Machine-learning estimates, not calculations

At the surrogate HSE06 hybrid DFT level, interstitial H diffusion in tetragonal GeO$_{2}$ [No. 136] (rutile, -1 charge state) shows a migration barrier of 0.79 eV.
According to ML-r2SCAN meta-GGA, vacancy-mediated S diffusion on the Se sublattice in cubic ZnSe [No. 216] (zinc-blende, +2 charge state) has a migration barrier of 1.47 eV.